Rough figures, taken from calculations and perturbed at random

Within approximate HSE06, a complex of C substituting for Si and Hf in place of one Si atom in beta-Si3N4 [P63/m] is found to have a transition level below conduction band (0/-1) of 2.08 eV.

One P atom in place of a host Ge atom with P substituting for Ge as its nearest neighbour in zinc-blende SiGe [F-43m] (an ordered alloy) was studied in approximate HSE06 (remark: P_Ge–P_Ge can rearrange into a lower defect), where its +2/+1 thermodynamic level below the CBM equals 0.2 eV.

Within approximate HSE06, W on Hf's site next to interstitial H in monoclinic HfO2 (remark: some electrons of W_Hf–H_i(-2) may be the host's own) is found to have an energy of the -1/-2 transition below the conduction band bottom of 0.75 eV.

Within approximate HSE06, substitutional Hf on the Si sublattice beside an Al_Si substitution in alpha-quartz SiO2 [P3221] is found to have a transition level below conduction band (0/-1) of 6.28 eV.

Within approximate HSE06, the nearest-neighbour configuration of a vacancy on the B sublattice and Be occupying one B site in zinc-blende BAs is found to have a distance of the -2/-3 level below the conduction band of 0.54 eV.

Si occupying one C site next to a single P atom replacing C in C [Fd-3m] was studied in approximate HSE06, where its transition level below conduction band (+1/-1) equals 0.64 eV.

Within approximate HSE06, a nearest-neighbor pair of a H atom at an interstitial site and S on the C site in 4H-SiC (remark: S_C–H_i(+3) is lower with its parts further apart) is found to have a depth of the +3/+1 level below the CBM of 2.37 eV.

Al on Ga's site next to interstitial F in crystalline InGaZnO4, with Ga and Zn ordered in rows was studied in approximate HSE06 (remark: Al_Ga–F_i(+1) can rearrange into a lower defect; Al_Ga–F_i can rearrange into a lower defect), where its energy of the +2/+1 transition below the conduction band bottom equals 2.9 eV.

Nitrogen in place of one oxygen atom in rhombohedral LaAlO3 was studied in approximate HSE06, where its energy of the +3/0 transition below the conduction band bottom equals 4.15 eV.